Formula	Symmetry	System	Method	Remark	Result
Zr2Ta3Nb6Pt4	P63/mmc	(11-20) surface	ML-r²SCAN+rVV10	-	work function 4.12 eV
CuPd (110) bonded to LaOCl (001)	-	-	ML-r²SCAN+rVV10 with HSE06 band edges	-	electron barrier 1.97 eV
CoPtGa	P63/mmc	-	ML-r2SCAN	-	bulk modulus 189 GPa
MgAgAuAl	F-43m	-	ML-r2SCAN	-	plasma frequency 7.95 eV
amorphous SiO2/HfO2 interface modified by a layer of thulium oxide	-	-	ML-r2SCAN	a learned potential made the glass; this method failed a lab check; the HfO2 is largely crystalline	threshold shift -0.244 V
MgGaPOF6	Ima2	(110) surface	ML-r2SCAN	-	ionization potential 7.35 eV
Tl2LiVS4	Fddd	-	ML-r²SCAN and r²SCAN+rVV10	-	static permittivity 19.2
a-(MgO)0.742(Al2O3)0.258	-	-	ML-HSE06	a learned potential made the glass	predicted gap with tail states 4.61 eV
a-Ga2Mg2O5 on top of Si	-	-	ML-r²SCAN with hybrid band edges	a learned potential made the glass; this method failed a lab check	electron barrier 0.23 eV
YNb6	R-3	-	ML-r2SCAN	-	bulk modulus 132 GPa
C8H4As4Te2Pb	C2221	-	ML-r²SCAN+rVV10	-	mean electron mass 0.88 electron masses
MnCl2	C2/m	-	ML-r²SCAN and r²SCAN+rVV10	-	electronic permittivity 3.30
Nb54Mo34Pd12 metallic glass (at.%)	-	-	ML-r2SCAN	a learned potential made the glass	density 9.16 g/cm³
a-Sn18As12Te70 (at.%)	-	-	ML-r²SCAN+rVV10	a learned potential made the glass	Young's modulus 22.1 GPa
Ca3Pt gate electrode on a-ZrO2	-	-	ML-r2SCAN	a learned potential made the glass; this method failed a lab check	effective work function 3.55 eV
a-(Ta2O5)0.415(Sc2O3)0.211(TiO2)0.374	-	-	ML-r²SCAN+rVV10	a learned potential made the glass	density 6.26 g/cm³
amorphous Ge37As32S31	-	-	ML-r²SCAN+rVV10	a learned potential made the glass	formation energy -0.05 eV/atom
a-(TiO2)0.366(SnO2)0.377(ZnO)0.209(Ga2O3)0.047	-	-	ML-r²SCAN+rVV10	a learned potential made the glass	Young's modulus 119 GPa
Fr5Ge2TeS6	P-1	(100) surface	ML-r2SCAN	-	ionization potential 3.69 eV
Mg2VZn5Fe2Co2Rh4	Pmmm	neutral Co vacancy, Co-rich	ML-r2SCAN	-	defect formation energy 0.66 eV
SiGe (Ge content 3.125%)/Si heterostructure, (001) orientation, at the in-plane lattice constant of Si0.75Ge0.25	-	-	ML-HSE06 + SOC	this method failed a lab check	hole barrier from the first layer into the second 0.01 eV
Y2Te3	R-3m	-	ML-HSE06 + SOC	-	mean electron mass 0.54 electron masses
a-Ge69Sb6S25 (at.%)	-	-	ML-r²SCAN+D3	a learned potential made the glass	formation energy -0.04 eV/atom
Ag	Im-3m	vanadium dissolved at low concentration	ML-r2SCAN	-	heat of solution from its element 1.07 eV
Ca2NiGe3Se6	P3	-	ML-r²SCAN+rVV10	-	hole mass 1.19 m_e
Rb3YAc2S6	C2/m	-	ML-r²SCAN+rVV10	-	hole mass 1.61 m_e
β-Al1.25In0.5Ga0.25O3/β-AlIn0.5Ga0.5O3 heterostructure, (−201) orientation, at the in-plane lattice constant of β-Al1.5Ga0.5O3	-	-	an ML model of a dielectric-dependent hybrid + SOC	this method failed a lab check	hole barrier from the first layer into the second -0.13 eV
hexagonal Co (0001)/cubic SiGe (110) stack, fit 2	-	-	ML-r²SCAN+rVV10	this method failed a lab check	work of separation 3.20 J/m²
Ag2PtSn4	Cmcm	-	ML-r2SCAN	-	bulk modulus 80 GPa
LaY3S6(301) surface	P21/m	-	ML-r2SCAN	-	surface energy 0.75 J/m²
YSn12	I4/mmm	-	ML-r²SCAN, quasi-harmonic to first order	-	mean linear thermal expansion at 300 K by r2SCAN 18.7 10⁻⁶/K
Os4Ga	Amm2	-	ML-r2SCAN	-	plasma frequency 4.20 eV